Machine-learning estimates, not calculations

P6/mmm ThNi2(10-11) on C2/m CuAl(10-1) was studied in surrogate r2SCAN+rVV10, where its work of interfacial separation equals 3.14 J m-2.
LaCuO₃ (10-14) (R-3c) on TaB₂ (10-11) (P6/mmm) was studied in surrogate r2SCAN+rVV10, where its work of interfacial separation equals 2.97 J m-2.